- orthorhombic La3RhGe2 [No. 62]: ML-r²SCAN formation energy -0.94 eV per atom
- CeCoSi2 [Cmcm]: ML-r²SCAN formation energy -0.74 eV per atom
- SnTe2 [Fd-3m]: ML-r²SCAN formation energy -0.16 eV per atom
- tetragonal KTa2O5F [No. 123]: ML-r²SCAN formation energy -3.12 eV per atom